Machine-learning estimates, not calculations

Q: What does ML-estimated r2SCAN+rVV10 give for Nd2O2S (0001) covered by Pd (100) (remark: this method failed a lab check: work of separation)?
A: The ideal work of separation (W_sep) is 1.51 J m-2.

Q: What does ML-estimated r2SCAN+rVV10 give for Ti2GaC (0001) covered by Ta (111)?
A: The ideal work of separation (W_sep) is 4.01 J m-2.

Q: What does ML-estimated r2SCAN+rVV10 give for Re (0001) on a MgF2 (110) substrate (remark: this method failed a lab check: a work of adhesion's change between two substrates)?
A: The separation work is 0.67 J m-2.

Task: estimate the ML-estimated r2SCAN+rVV10 result for R-3m YOF(0001) on Fm-3m CsH(100).
Answer: ideal work of separation (W_sep) 0.24 J m-2

Task: estimate the ML-estimated r2SCAN+rVV10 result for PtS2 (0001) covered by Mo2C (101) (remark: this method failed a lab check: work of separation).
Answer: ideal work of separation (W_sep) 2.1 J m-2

Task: estimate the ML-estimated r2SCAN+rVV10 result for BaZnF4 (010) covered by SrMg (110) (remark: this method failed a lab check: work of separation).
Answer: ideal work of separation (W_sep) 0.8 J m-2

Q: What does ML-estimated r2SCAN+rVV10 give for AgScSe2 (10-10) covered by trigonal La2O3 (0001)?
A: The ideal work of separation (W_sep) is 1.21 J m-2.

Q: What does ML-estimated r2SCAN+rVV10 give for cubic HfO2 (111) covered by ZnV2O6 (001)?
A: The ideal work of separation (W_sep) is 0.94 J m-2.